Neither calculated nor measured, every value below is a machine-learned model's estimate of what the named method would find. Some random noise has been added.

Next is a defect pair in α-Al2O3 with a single C atom replacing O next to the C-on-Al substitution, where surrogate HSE06 puts the neutral binding energy (referenced to the two isolated neutral defects, positive if pairing is favoured) at about 7.04 eV.
Within the surrogate r2SCAN approximation, the best-site segregation energy for N substituting for Ge located at the Ge(001)/ScSi (CrB type) boundary (remark: an idealized interface) takes the value -3.70 eV.
The entry for Ga substituting for N as a nearest neighbour of the Nb-on-Si substitution in Si2N2O records the surrogate HSE06 neutral-pair binding energy as about 5.45 eV.
For substitutional Sc on the W site as a nearest neighbour of substitutional F on the S site in bulk 2H-WS2 (remark: all defects neutral), the binding energy expected from surrogate HSE06 is 2.11 eV.
This section concerns a defect pair in GaSb with the P-on-Sb substitution next to interstitial Au, whose complex binding energy (sum of the two neutral formation energies minus that of the neutral pair) in surrogate HSE06 is 0.4 eV.
For the segregation energy (final minus initial energy as the dopant leaves the semiconductor interior for the best interface site) for the Ti_i defect at the Ge(001) face beneath a layer of WSi2 (remark: an idealized interface), the surrogate r2SCAN value is about -3.2 eV.
Surrogate HSE06 puts the pairing energy (isolated neutral defects minus neutral pair, positive if bound) for a complex of the C_i defect and C on the O sublattice at nearest-neighbour separation in TiO2 (P42/mnm) at 2.36 eV.
